Machine-learning estimates, not calculations

ML-predicted r²SCAN+rVV10 run on film of Os(0001) on scheelite-structured LiYF4(112) (remark: this method failed a lab check: a work of adhesion's change between two substrates) finished: reversible work per unit area to separate the interface into two free surfaces = 0.66 J/m²
ML-predicted r²SCAN+rVV10 run on orthorhombic Si2N2O(010) covered by trigonal V6C5(0001) (remark: this method failed a lab check: work of separation) finished: work per unit area to separate the interface into two free surfaces = 2.78 J/m²
ML-predicted r²SCAN+rVV10 run on face-centered cubic Pt(100) covered by tetragonal TaTe4(110) finished: work per unit area to separate the interface into two free surfaces = 2.08 J/m²
ML-predicted r²SCAN+rVV10 run on orthorhombic VB(001) covered by orthorhombic CuTe(001) finished: work per unit area to separate the interface into two free surfaces = 1.37 J/m²
ML-predicted r²SCAN+rVV10 run on face-centered cubic Pt(110) covered by MgCu2-type NdPt2(111) finished: work per unit area to separate the interface into two free surfaces = 4.69 J/m²
ML-predicted r²SCAN+rVV10 run on tetragonal HgI2(001) covered by rhombohedral RbIO3(11-20) finished: work per unit area to separate the interface into two free surfaces = 0.22 J/m²
ML-predicted r²SCAN+rVV10 run on Cmcm Pd3S(001) on Pm-3m HoHg(100) finished: work per unit area to separate the interface into two free surfaces = 3.98 J/m²
ML-predicted r²SCAN+rVV10 run on orthorhombic Mo2C(010) covered by tetragonal CrO2(110) finished: work per unit area to separate the interface into two free surfaces = 2.98 J/m²
ML-predicted r²SCAN+rVV10 run on film of K(110) on Pb-terminated tetragonal perovskite-structured PbTiO3(100) (remark: this method failed a lab check: a work of adhesion's change between two substrates) finished: reversible work per unit area to separate the interface into two free surfaces = 0.53 J/m²
ML-predicted r²SCAN+rVV10 run on cubic NiAl(110) covered by fcc Cu(110) finished: work per unit area to separate the interface into two free surfaces = 3.12 J/m²
ML-predicted r²SCAN+rVV10 run on L12 NbRh3(100) covered by orthorhombic Mo2C(010) finished: work per unit area to separate the interface into two free surfaces = 4.87 J/m²
ML-predicted r²SCAN+rVV10 run on hexagonal Ho(10-10) covered by cubic ZrB12(100) finished: work per unit area to separate the interface into two free surfaces = 3.99 J/m²
ML-predicted r²SCAN+rVV10 run on I4/mmm RbAgO(110) on P-421m BaS3(100) finished: work per unit area to separate the interface into two free surfaces = 0.41 J/m²
ML-predicted r²SCAN+rVV10 run on film of Rh(111) on FeB-structured TiB(210) (remark: this method has passed no lab check, and failed one on pairs that react) finished: reversible work per unit area to separate the interface into two free surfaces = 5.39 J/m²
ML-predicted r²SCAN+rVV10 run on A15 Nb3Te(110) covered by body-centered cubic W(100) finished: work per unit area to separate the interface into two free surfaces = 6.09 J/m²
ML-predicted r²SCAN+rVV10 run on W5Si3-type V5Si3(100) covered by tetragonal Zr2Si(001) finished: work per unit area to separate the interface into two free surfaces = 4.44 J/m²